Calculated results with some random noise added

[approximate DFT-HSE06] o-HfO₂ in Pca2₁, O vacancy: ε(−/2−) − E_v = 5.97 eV
[approximate DFT-HSE06] alpha-quartz SiO₂, defect pair of interstitial H and an As-on-Si substitution: association energy (> 0 is attractive) for neutral pair from neutral constituents = 4.64 eV